crystal  space group  theory  real part of the refractive index for E ∥ c at 589 nm
FrLiBeTe<sub>2</sub> (francium lithium beryllium telluride)  No. 119  ML-r2SCAN+rVV10 shifted to the HSE06 gap  2.46